Rough figures, taken from calculations and perturbed at random

According to approximate HSE, fluorine incorporated on the carbon sublattice next to boron incorporated on the carbon sublattice (F_C–B_C) in 4H-carborundum has a pair binding energy for (B_C-F_C)^× from B_C′ + F_C^• (positive means attraction) of 0.39 eV.
According to approximate HSE, zinc incorporated on the gallium sublattice next to tin incorporated on the gallium sublattice (Zn_Ga–Sn_Ga) in β-gallia (C2/m) has a pair binding energy for (Sn_Ga-Zn_Ga)^•• from Sn_Ga^• + Zn_Ga^• (positive means attraction) of -0.24 eV.
At the approximate HSE level, Si on Ga's site next to Si on Ga's site in zinc-blende GaP (F-43m) shows a pair binding energy for neutral pair from neutral constituents (positive means attraction) of 0.54 eV.
At the approximate HSE level, Au on Si's site next to Bi on Si's site in diamond cubic Si (Fd-3m) shows a pair binding energy for (Au_Si-Bi_Si)′ from Au_Si′ + Bi_Si^× (positive means attraction) of 1.22 eV.
According to approximate HSE, silicon incorporated on the lanthanum sublattice next to hafnium incorporated on the lanthanum sublattice (Si_La–Hf_La) in A-type lanthanum(III) oxide (remark: the host may rearrange around Hf_La–Si_La(+5)) has a pair binding energy for (Hf_La-Si_La)^••••• from Hf_La^• + Si_La^• + 3 h⁺ (positive means attraction) of 0.58 eV.
According to approximate HSE, interstitial H next to interstitial N in monoclinic HfO2 (P21/c) (remark: H_i–N_i can rearrange into a lower defect; N_i can rearrange into a lower defect) has a pair binding energy for (H_i-N_i)^•• from H_i^• + N_i^• (positive means attraction) of 0.25 eV.
At the approximate HSE level, a silicon vacancy next to phosphorus incorporated on the silicon sublattice (V_Si–P_Si) in zircon-type hafnium orthosilicate (remark: P_Si–v_Si(+1) can rearrange into a lower defect; P_Si–v_Si can rearrange into a lower defect; v_Si(+2) can rearrange into a lower defect; the host may rearrange around v_Si(+2); v_Si can rearrange into a lower defect) shows a pair binding energy for Fermi level at the valence band maximum (positive means attraction) of -0.44 eV.
At the approximate HSE level, interstitial hydrogen next to sulfur incorporated on the oxygen sublattice (H_i–S_O) in α-quartz silicon dioxide (remark: the host may rearrange around S_O–H_i(+2)) shows a pair binding energy for (S_O-H_i)^•• from S_O^• + H_i^• (positive means attraction) of -0.76 eV.